Approximate values: calculated results with some random noise added.

Entry for the junction between AlAs and In$_x$Ga$_{1-x}$P (x = 0.5625) on a (001) GaAs substrate: approximate HSE06+SOC CBO (In$_{0.5625}$Ga$_{0.4375}$P relative to AlAs) = 0.04 eV.
Modelling Al0.5625Ga0.4375As0.9375Sb0.0625/In0.1875Ga0.8125As0.9375Sb0.0625 on InP(001) with approximate HSE06+SOC, one finds that the CBO (In$_{0.1875}$Ga$_{0.8125}$As$_{0.9375}$Sb$_{0.0625}$ relative to Al$_{0.5625}$Ga$_{0.4375}$As$_{0.9375}$Sb$_{0.0625}$) is -0.67 eV.
In approximate dielectric-dependent hybrid+SOC, the CBO (β-Al$_{0.25}$Ga$_{1.75}$O$_3$ relative to β-Al$_{0.5}$In$_{0.5}$GaO$_3$) associated with the junction between β-Al$_x$In$_{1-x}$GaO$_3$ (x = 0.5) and β-(Al$_x$Ga$_{1-x}$)$_2$O$_3$ (x = 0.125) on a (010) β-Ga$_2$O$_3$ substrate is 0.30 eV.
Checked the approximate dielectric-dependent hybrid+SOC CBO (LaGaO$_3$ relative to KTa$_{0.5}$Nb$_{0.5}$O$_3$) for the junction between KTa$_x$Nb$_{1-x}$O$_3$ (x = 0.5) and LaGaO$_3$ on a (001) SrTiO$_3$ substrate (remark: this method failed a lab check: barrier for electrons) and got 2.52 eV.
Question: For the junction between CdS and MgS$_{0.375}$Se$_{0.3125}$Te$_{0.3125}$ on a (001) InP substrate, what is the CBO (MgS$_{0.375}$Se$_{0.3125}$Te$_{0.3125}$ relative to CdS) in approximate HSE06+SOC? Answer: about 1.35 eV.
Note on Al0.75Ga0.25Sb/InAs on GaSb(001): CBO (InAs relative to Al$_{0.75}$Ga$_{0.25}$Sb) with approximate HSE06+SOC is -1.3 eV.
